Estimates, from a fitted model

Columns: ML-estimated static relative permittivity; ML-estimated Vickers hardness [gigapascals]; ML-estimated band-gap energy [electron volts]
Ba₂Yb₀.₉₇Y₀.₀₃NbCe₀.₀₁₈O₆.₀₃₆: 34.6 8.3 3.9
NbTiNdO₆: 34.7 7.0 3.5
selenium tetrafluoride (SeF₄): 7.0 1.07 5.9
Gd3Mg2ReP2O15: 11.4 7.0 3.1
Al₀.₆₅In₀.₃₅N: 10.2 12.7 3.4
Al₂NiTe₄: 13.7 2.17 0.9
Ti₀.₅Si₁.₅N₂O: 8.9 15.6 3.5
LaSbTiO₆: 21.9 6.5 3.6
Mg1.8Ni0.22Si0.1Ge0.9O4: 7.9 8.9 5.2
Ir₀.₃₆Fe₀.₆₄O₂: 24.3 10.1 0.69
PdCoF₄: 5.6 3.47 3.5
tetragonal SnTcS₄ [I4₁/amd, No. 141]: 17.7 2.75 1.1
strontium gadolinium tantalate (Sr₂GdTaO₆): 28.4 7.0 4.7
PbTi0.22Sn0.78O3: 150 4.62 3.4
Ca₃Ti₀.₀₃Sn₀.₉₇O: 27.4 4.46 0.75
Ni₀.₈Co₀.₂WO₄: 14.1 7.4 2.8